Compound; Method; Remark; Work of separation W_sep without relaxation [J/m²]
film of crystalline La3ScC4 on amorphous HfO2; ML-DFT (r2SCAN); a learned potential made the glass; 2.99
film of crystalline HfZrN2 on amorphous ZrO2, with 4.5 O/nm² at the interface; ML-DFT (r2SCAN); a learned potential made the glass; 5.25
film of Bi3Ga on amorphous HfO2; ML-DFT (r2SCAN); a learned potential made the glass; 0.38
film of crystalline Zr3Mo on amorphous Al2O3; ML-DFT (r2SCAN); a learned potential made the glass; 3.84
film of TiTa on amorphous SiO2; ML-DFT (r2SCAN); a learned potential made the glass; 3.17
PtRh on amorphous Al2O3 with 2 O/nm² between them; ML-DFT (r2SCAN); a learned potential made the glass; 1.54
film of TaSi3 on amorphous HfO2; ML-DFT (r2SCAN); a learned potential made the glass; 1.76
film of Ti3Lu on amorphous HfO2; ML-DFT (r2SCAN); a learned potential made the glass; 4.11